According to ML-hybrid DFT (HSE06), C$_{2}$H$_{4}$Li$_{2}$Ag$_{2}$O$_{6}$Se (P2$_{1}$/c, no. 14) has an estimated band gap of 3.99 eV.
According to ML-DFT (r2SCAN), Sc$_{3}$Hf$_{3}$Ni$_{4}$Ir$_{2}$ (P4/mmm, no. 123) has an electron-phonon resistivity at 300 K of 23.6 μΩ cm.
At the ML-r2SCAN, from the Fermi surface level, RuGe$_{2}$ (C2/m, no. 12) shows an average plasma frequency of 1.21 eV.
According to an ML model of a dielectric-dependent hybrid+SOC, the BaSnO$_{3}$–NaSb$_{0.75}$Ta$_{0.25}$O$_{3}$ heterointerface, coherently strained to (001)-oriented SrTiO$_{3}$ (remark: this method failed a lab check) has a conduction-band offset (NaTa$_{0.25}$Sb$_{0.75}$O$_{3}$ minus BaSnO$_{3}$) of 0.38 eV.
According to ML-DFT (r2SCAN), Cs10Mg3Zn2P10O35 (P21/c) has a B$_{0}$ of 37.0 GPa.
At the ML-r2SCAN+U level, BaCaTa$_{2}$Te$_{6}$ (P2$_{1}$/c, no. 14) shows an electron band mass of 1.03 m_e.
At the ML-DFT (r2SCAN) level, Sc$_{2}$RuZn (Fm-3m, no. 225) shows a shear modulus of elasticity of 47.6 GPa.
According to ML-r2SCAN+rVV10, amorphous Hf24Ag7Te69 (remark: a learned potential made the glass) has a mass density of 7.21 g/cc.
At the ML-DFT (PBEsol) level, Mo$_{2}$Ga$_{2}$C (P6$_{3}$/mmc, no. 194) shows a shear modulus of elasticity of 92 GPa.
According to ML-DFT (r2SCAN), crystalline W3ZrN4 on amorphous Al2O3 with 2 O/nm² between them (remark: a learned potential made the glass; this method failed a lab check) has a gate electrode EWF of 5.27 eV.
At the ML-r2SCAN+rVV10 level, Au$_{2}$O$_{3}$(010) on top of GaAs(110) (remark: this method failed a lab check) shows a work of separation (WoS) of 2.73 J m⁻².
At the ML-DFT (r2SCAN) level, a crystalline Nb$_{3}$ZrN$_{4}$ electrode on amorphous HfSiO$_{4}$, with 7 interfacial O atoms per nm² (remark: a learned potential made the glass; this method failed a lab check) shows a gate electrode EWF of 5.21 eV.
According to ML-DFT (r2SCAN), Sr$_{3}$Al$_{2}$N$_{4}$ (C2/c, no. 15) (at 300 K) has a k$_{L}$ (no isotope scattering) of 4.5 W/m·K.
At the ML model of the study of adsorption in HSE06 (starting from r2SCAN's structures) level, the (20-1) surface of GaHfN2 (Cm) shows an energy of oxygen adsorption with the Heyd–Scuseria–Ernzerhof (HSE06) functional of -0.02 eV.
According to ML-r2SCAN+rVV10, the (102) face of CaCdAsF (P4/nmm, no. 129) has a VBM depth below vacuum of 3.79 eV.
At the ML-r2SCAN+rVV10 level, NaGa$_{3}$P$_{2}$Se$_{9}$ (Imma, no. 74) shows an E$_{f}$ of -0.50 eV atom⁻¹.
At the ML-hybrid DFT (HSE06) level, Ac$_{2}$DyTmO$_{6}$ (Cm, no. 8) (remark: 4f levels left out) shows an estimated band gap of 5.35 eV.
According to ML-hybrid DFT (HSE06), SrTiH5 (Pnma) has an estimated band gap of 1.09 eV.
According to ML-r2SCAN+rVV10 with HSE06 band edges, CuAu(101) on a Li$_{2}$CO$_{3}$(001) substrate has a Schottky barrier Φ$_{n}$ of 4.33 eV.
According to ML-DFT (r2SCAN), C$_{24}$H$_{22}$O$_{4}$ (P-1, no. 2) (remark: without LO-TO splitting) has a top zone-centre optical mode of 3210 cm^-1.
At the ML model of an optimally tuned hybrid with spin-orbit coupling level, Zn8Se7S (F-43m) shows an estimated band gap of 2.85 eV.
According to ML-DFT (r2SCAN), PtCrTiO$_{6}$ (P4$_{2}$nm, no. 102) has a shear modulus of elasticity of 97 GPa.
At the ML-r2SCAN+rVV10 level, CuRhO$_{2}$(01-12) on top of CuInO$_{2}$(01-12) (remark: this method failed a lab check) shows a work of separation (WoS) of 1.62 J m⁻².
At the ML-DFT (r2SCAN) level, Sc2SiO5 (P-6) shows an electron band mass of 2.02 m_e.
According to an ML model of the study of a defect (r2SCAN, against HSE06's band edges), Al in an interstitial position (Al$_{i}$) in Cu$_{2}$In$_{2}$SeS$_{3}$ (C2, no. 5) (remark: further charges may be stable) has a defect formation energy at mid-gap under the most favorable growth conditions of 3.02 eV.
According to ML-DFT (r2SCAN), AlCl4 (C2/m) has an optical dielectric constant calculated with r2SCAN of 2.61.
At the ML-hybrid DFT (HSE06) level, K$_{2}$Ba$_{6}$NiTa$_{3}$V$_{6}$O$_{30}$ (P2/m, no. 10) shows an estimated band gap of 2.01 eV.
At the ML-r2SCAN+rVV10 with HSE06 band edges level, ML WSi$_{2}$N$_{4}$ supported on TaC(100) (remark: this method failed a lab check) shows a Schottky barrier Φ$_{n}$ of 0.39 eV.
According to ML-r2SCAN with HSE06 band edges, an Er$_{5}$Ga$_{3}$ contact to AlN(000-1) (remark: this method failed a lab check; 4f levels left out) has a Schottky barrier Φ$_{n}$ of 2.00 eV.
According to ML-r2SCAN with HSE06 band edges, a Pd contact to AlGaN$_{2}$(10-10) (remark: this method failed a lab check) has a Schottky barrier Φ$_{n}$ of 2.39 eV.
At the ML-hybrid DFT (HSE06) level, ZnMnSi$_{4}$O$_{10}$ (P4/ncc, no. 130) shows an estimated band gap of 4.39 eV.
According to ML-DFT (r2SCAN), Pd and In on each other's sites in Mg3In8B3Pd2 (P4mm) (charge: 0) has a ΔE for site exchange of a nearby atom pair of 0.91 eV.